In place of calculations or measurements, all entries below give a machine-learned model's estimate of what the named method would yield. Some random noise has been added.

Result for substitutional In on the Si site at the interface of Si(001) with an overlayer of ScB2 (remark: an idealized interface), ML-r2SCAN level, segregation energy per atom (most stable interface position minus a position inside the semiconductor): -1.66 eV.
We report the ML-r2SCAN relaxed work of adhesion for a layer of Cu(111) on a substrate of rutile-type SnO2(101) with 4.9 H atoms per square nanometre sandwiched between them (remark: not checked against measurements) as about 1.06 J/m².
Within the ML-r2SCAN+rVV10 approximation, the relaxed work of adhesion for a film of Pt(111) on CaF2(111) (fluorite structure) with H at a coverage of 0.69 ML at the interface (remark: this method failed a lab check: a work of adhesion's change between two substrates) takes the value about 0.4 J/m2.
For reference, the ML-HSE06 stepwise interstitial binding energy for the Mn_i defect trapped by a vacancy whose nearest neighbours include four B in Si (Fd-3m) (remark: all defects neutral) is 2.57 eV.
Within ML-HSE06, the total association energy (energy released when the vacancy and all dopants come together, all species neutral) for a dopant-vacancy complex of composition N2GaV in Ge comes to 4.2 eV.
Question: For the In2CV cluster in Si (Fd-3m), what is the full dissociation energy (cost of separating the cluster into a vacancy and individual dopants, all neutral) in ML-HSE06? Answer: 3.8 eV.
The ML-HSE06 pair stabilization energy (energy saved by combining two neutral defects into a neutral complex) for the Na interstitial directly beside substitutional Mn on the Si site in Si (Fd-3m) is 1.71 eV.
The work of separation (relaxed, with the impurity staying on whichever surface gives the lower energy) for an overlayer of Ta(110) on C-ended antiperovskite-type Ti3AlC(111) with a sheet density of 6.7e14 H atoms per cm² at the buried interface (remark: not checked against measurements), according to ML-r2SCAN, is 4.29 J/m².
ML-r2SCAN | an interface between amorphous B0.9Hf0.1O1.55 and Si(001) containing substitutional In (remark: an idealized interface; a learned potential made the glass) | segregation energy (minimum dopant energy over interface sites minus its energy within the semiconductor) | about 0.0 eV
Turning to a complex of Se at a site normally held by Si and Na at a site normally held by Ge at nearest-neighbour separation in SiGe, the ML-HSE06 neutral-pair binding energy amounts to 2.8 eV.
